WSe₂ in P6₃/mmc, chlorine dopant on a selenium site (ClSe) by ML-r2SCAN+rVV10 with HSE06 band edges (remark: further charges may be stable) => (0/+) donor level above the valence band 1.12 eV
InAl7As8 in F-43m, Sn on In's site by ML-r2SCAN with HSE06 band edges (remark: further charges may be stable) => (0/+) donor level above the valence band 2.01 eV
GdFeBi₅Cl₄O₉ in P2₁, at 300 K by ML-r2SCAN+U => phonon thermal conductivity of the isotopically pure crystal 1.28 W m-1 K-1
ZrSe₂ in P3̄m1, zinc dopant on a zirconium site (ZnZr) by ML-hybrid DFT (HSE06) (remark: further charges may be stable) => (-/0) acceptor level above the valence band 0.11 eV
YMg2In4Pd in Amm2 by ML-DFT (r2SCAN) (remark: without LO-TO splitting) => highest Γ-point phonon frequency 230 cm⁻¹
WSSe monolayer (S side down)/PtTe₂ by ML-r2SCAN+rVV10 with HSE06 band edges (remark: this method failed a lab check) => n-type Schottky barrier 0.44 eV
H₂Si₂O₃ in P321 by ML-DFT (r2SCAN) => ΔHf -1.93 eV/atom
WS₂(0001) (P6₃/mmc)/4H SiC(112̄0) stack by ML-r2SCAN+rVV10 with HSE06 band edges => barrier height for holes going from WS₂ to SiC 0.80 eV
junction between PbTi₀.₅Sn₀.₅O₃ and BaSn₀.₅Zr₀.₅O₃, coherently strained to (001)-oriented LaScO₃ by an ML model of a dielectric-dependent hybrid + spin-orbit coupling (remark: this method failed a lab check) => barrier height for electrons going from PbSn₀.₅Ti₀.₅O₃ to BaZr₀.₅Sn₀.₅O₃ 2.41 eV
Na₂YIO₆ in P2₁/c by ML-DFT (r2SCAN) => effective hole mass 6.4 m0
Ba₆Mg₅In in Immm, (011) facet by ML-DFT (r2SCAN) => WF 2.47 eV
Ti₅Si₃(101̄0) (P6₃/mcm) on top of ZrO₂(001) (P4₂/nmc) by ML-r2SCAN+rVV10 with HSE06 band edges (remark: this method failed a lab check) => n-type Schottky barrier 0.92 eV
NbFe6Ga5 in Cmmm by ML-DFT (r2SCAN) => ΔHf -0.05 eV/atom
Nd₅CSe₄ in C2/m by ML-DFT (r2SCAN) => incompressibility 78 GPa
Rh₂Ge/SiGe(001) interface by ML-r2SCAN with HSE06 band edges (remark: this method failed a lab check) => n-type Schottky barrier 0.78 eV
Tl₂Cd₅Se₈ in Ibam by ML-r2SCAN and r2SCAN+rVV10 => electronic part of the relative permittivity (εel) 7.79